Estimates, from a fitted model

# ML-estimated E_g [eV]; ML-estimated thermal conductivity [W/(cm K)]; ML-estimated highest phonon frequency [THz]
K2ReCl5.64F0.36: 2.09 0.0077 12.2
In3Te1.8Se0.2: 0.47 0.0140 4.80
Mo0.26W0.74S1.84Se0.16: 1.95 0.420 14.0
Bi2Si0.4Ge1.6O7: 3.87 0.0157 29.0
Na3TbLa2O6: 5.08 0.0229 15.7
Ca2.7Sm1.3Bi3: 0.14 0.0152 5.58
GePdO4: 1.69 0.187 23.3
Sr2YGaTe5: 1.16 0.0075 6.70
CdH4Se0.4S1.6O5: 4.75 0.0091 77.3
Li5Ga0.95In0.05Se4: 3.11 0.0259 12.0
Nd1.5Gd3.5Ru2O12: 1.49 0.0206 21.9
Rb4CoSb2Cl12: 2.25 0.00459 9.41
Sr2.71La0.29Sn1.8Bi1.2Se8: 1.18 0.00413 6.68
SrAu2Se2: 1.84 0.0152 5.71
AlCl2.8Br0.2: 6.47 0.0137 15.0
Na3MnB5O10: 3.84 0.0302 42.4
Lu0.37Dy0.63VO4: 3.63 0.065 27.0
O8P2Rb3Sc (P-3): 6.26 0.0179 32.9
LiPO2: 6.34 0.0428 31.6
Rb2HgBr4: 3.34 0.00482 5.70
Y2Sn3Te6Se3: 0.49 0.0073 6.42
Mg0.93Ge0.07Se: 3.69 0.0205 7.68
KBiTe2: 0.58 0.0078 3.97
Lu0.42Ho0.58VO4: 3.67 0.065 27.1
BaPrCrO4: 2.79 0.0244 19.5
YbBiSb2O8: 3.34 0.0366 24.3
Li2TiSeO6: 3.62 0.0282 26.1
InPSe0.08S3.92: 3.21 0.0178 16.6
In0.03Ga0.97As: 1.36 0.197 8.12
LaRh0.51Mn0.49O3 (Pnma): 0.79 0.0244 19.1
KSbS3: 2.07 0.0125 11.7
ScSbS4: 1.74 0.0189 12.2